Machine-learning estimates, not calculations

surrogate hybrid DFT (HSE06) predicts that a defect pair of tin incorporated on the carbon sublattice and vanadium in an interstitial position in 4H-silicon carbide (P63mc, no. 186) has a pair binding energy (EF at midgap, energy released on pairing) of 0.73 eV.